| Crystal | Space group | Case | Method | Remark | Result |
|---|---|---|---|---|---|
| Pd₈Ru₂P | C2/m | - | ML-DFT-r2SCAN | - | formation enthalpy -0.1 eV per atom |
| amorphous Sn12Se82S6 | - | - | ML-r²SCAN with HSE06's shift | a learned potential made the glass; this method failed a lab check | predicted Tauc bandgap E_g 1.4 eV |
| Co(0001)/1L-TiS₃ junction | - | - | ML-r²SCAN+rVV10 | - | ideal work of separation (unrelaxed) 2.5 J/m² |
| cubic KMgF₃(110) grown on hexagonal K₃P(0001) | - | - | ML-r²SCAN+rVV10 with HSE06 band edges | - | hole barrier from KMgF₃ into K₃P -7.2 eV |
| V₇(PO₄)₆ | P1̄ | neutral vacancy on the vanadium sublattice (v_V), under vanadium-rich conditions | ML-r²SCAN+U | - | defect formation energy 2.3 eV |
| amorphous SiO₂/HfO₂ stack with an oxide layer whose cations are 75% cesium and 25% titanium | - | - | ML-DFT-r2SCAN | a learned potential made the glass; this method failed a lab check; the HfO2 is largely crystalline | ΔV_T -1.72 V |
| Sb | C2/m | dilute Ir solute | ML-r²SCAN+rVV10 | - | heat of solution with respect to the pure elemental solute 0.4 eV |
| GaZn₃ | I4/mmm | (112) face | ML-DFT-r2SCAN | - | E_vac − E_F 4.3 eV |
| Zr₄FeCr₄ | C2/m | (110) face | ML-DFT-r2SCAN | - | surface energy σ 1.9 J/m² |
| NbAl₃Ni₄Sn₄ | F4̄3m | - | ML-DFT-r2SCAN | - | formation enthalpy -0.3 eV per atom |
| MgNi₉Ge₂ | P4/mmm | - | ML-DFT-r2SCAN | - | average linear thermal expansion coefficient at room temperature 12 ppm/K |
| Sr₂SnCeO₆ | R3̄ | - | ML-DFT-r2SCAN | - | m_h* 2.1 mₑ |
| Td-WTe₂/1L-ZrS₂ junction | - | - | ML-r²SCAN+rVV10 with HSE06 band edges | this method failed a lab check | Φ_Bn 0.3 eV |
| Sc3Mg3IrGe2 | P-62m | - | ML-DFT-r2SCAN | - | modulus of rigidity (G) 52 GPa |
| Ta₆FeGe₂O₁₈ | I4/mcm | (110) face, from the bulk band edges | ML-r²SCAN+U | - | ionization potential (IP) 6.1 eV |
| Na₂RbIn₆ | P4/mmm | - | ML-DFT-r2SCAN | - | predicted band-gap energy 0.0 eV |